These calculated values have been blurred a little, so none is exact

crystal	space group	system	theory	remark	result
ZnSe	F-43m	interstitial Ru atoms, q = +2, zinc-blende	approximate HSE06	The program warned of excitonic_instability at the lowest form or on the highest hop, so an electronic state may not be the lowest; At the highest saddle the closed shell isn't the lowest electronic state; If the spin changes on the way, to 2 unpaired electrons, the barrier in r2SCAN in the smaller cell could be as low as 1.50 eV; If the spin changes on the way, to 4 unpaired electrons, the barrier in r2SCAN could be as low as 1.34 eV	diffusion barrier (in all three dimensions) 2.13 eV
Si	Fd-3m	O(Si) diffusing via V(Si) in the 0 charge state, diamond-cubic, unpaired electrons: 2	approximate HSE06	If the spin changes on the way, to 0 unpaired electrons, the barrier in r2SCAN could be as low as 1.97 eV; If the spin changes on the way, to 0 unpaired electrons, the barrier in HSE06 could be as low as 2.16 eV; In r2SCAN, in the smaller cell, this record's own spin lies at only 1.89 eV at the highest saddle of the path with 0 unpaired electrons	migration enthalpy (in all three dimensions) 1.93 eV
MgO	Fm-3m	Ni migration by the interstitial mechanism, rock-salt, charge +2, unpaired electrons: 2	approximate r2SCAN	-	diffusion barrier (in all three dimensions) 0.12 eV
Al2O3	C2/m	Na migration by the interstitial mechanism, θ-phase, charge +1	approximate r2SCAN	-	energy barrier for diffusion (excluding formation) (along [0 1 0]) 0.22 eV
GaP	F-43m	Mo atom at an interstitial site in the 0 charge state, zinc-blende	approximate HSE06	If the spin changes on the way, to 4 unpaired electrons, the barrier in r2SCAN could be as low as 1.72 eV; If the spin changes on the way, to 4 unpaired electrons, the barrier in HSE06 could be as low as 1.74 eV; If the spin changes on the way, to 2 unpaired electrons, the barrier in r2SCAN in the smaller cell could be as low as 2.10 eV	kinetic barrier to long-range diffusion (in all three dimensions) 2.45 eV
ZrO2	-	interstitial Cr with charge +3, monoclinic, unpaired electrons: 3	approximate HSE06	-	energy barrier for diffusion (excluding formation) (along [1 0 1]) 2.49 eV
SiC	P63mc	O migration by the interstitial mechanism, 4H, charge 0	approximate r2SCAN	-	migration barrier (within the (0 0 1) plane) 3.05 eV
wurtzite BeO	-	interstitial Ar, q = 0	approximate r2SCAN	-	energy barrier for diffusion (excluding formation) (in all three dimensions) 1.7 eV
wurtzite AlN	-	interstitially diffusing Mn in the +2 charge state, unpaired electrons: 5	approximate HSE06	-	diffusion barrier (within the (0 0 1) plane) 0.98 eV
ZnS	F-43m	+1 state of diffusing Ag interstitials, zinc-blende	approximate HSE06	-	activation energy for migration (in all three dimensions) 0.08 eV
La2O3	P-3m1	Ge_La–V_La pair, q = -2, hexagonal	approximate r2SCAN	The lowest form's or the saddle's largest moves, in the smaller cell and then in HSE06, add up to over 0.8 Å, so HSE06's value is less sure	rate-limiting migration barrier (within the (0 0 1) plane) 1.77 eV
InGaZnO4	P2/m	interstitial Ag atom carrying total charge +2, ordered crystalline, unpaired electrons: 1	approximate HSE06	In r2SCAN a form with the displaced host atom further from the guest, or the host further rearranged, lies up to 0.2 eV below the lowest compact form	rate-limiting migration barrier (along [0 1 0]) 0.47 eV